Throughout this document, values are a machine-learned model's estimates of what the named functional would produce, not calculations or measurements. Some random noise has been added.

Property: interfacial segregation energy (energy at the preferred interface site, taking the semiconductor interior as zero); system: the Fe_i defect at the Ni2Si/SiGe (001) interface (remark: an idealized interface); estimated r2SCAN meta-GGA value: -2.1 eV.
With the estimated r2SCAN meta-GGA functional, the interface segregation energy (lowest-energy interface site minus semiconductor bulk site) for an interface between V3Si and Ge (001) containing the niobium interstitial (remark: an idealized interface) works out to about -3.00 eV.
For a single copper interstitial at the interface of Si (110) with an overlayer of VSi2 (remark: an idealized interface), the interfacial segregation energy at the estimated r2SCAN meta-GGA level of theory is -1.5 eV.
The estimated r2SCAN meta-GGA result for the dopant segregation energy of an extra palladium atom between lattice sites placed at the Mo3Ge-on-Si (110) interface (remark: an idealized interface) is -1.62 eV.
Here the dopant segregation energy (best interface site relative to the semiconductor interior, negative if the interface is preferred) for Zr5Si3 on Ge (110) with the S_i defect at the interface (remark: an idealized interface) is given by estimated r2SCAN meta-GGA as -2.9 eV.
The estimated r2SCAN meta-GGA functional places the segregation energy for zinc on a host lattice site placed at the Rh2Si-on-Si (111) interface (remark: an idealized interface) at about -2.3 eV.
The estimated r2SCAN meta-GGA number for the solute segregation energy (energy with the dopant at its preferred interface site less that with it in the semiconductor) of one sulfur atom in an interstitial position at the boundary between Si (110) and a film of Ni2Ge (remark: an idealized interface) is -2.1 eV.
The best-site segregation energy (interface minus semiconductor interior) that estimated r2SCAN meta-GGA assigns to the Fe_i defect at the plane of contact between Gd5Si3 and Si (111) (remark: an idealized interface) is -2.3 eV.
Here the segregation energy per dopant atom for a single zinc interstitial at the Rh (fcc)/Si (001) interface (remark: an idealized interface) is given by estimated r2SCAN meta-GGA as -2.3 eV.
